Surrogate-model predictions (not simulated directly).

[ML-r2SCAN and HSE06] CaCu3Zr4O12 [Im-3, no. 204]: static k value = 60
[ML-DFT-HSE06] IrSn31 [Cm, no. 8]: estimated bandgap = 0.0 eV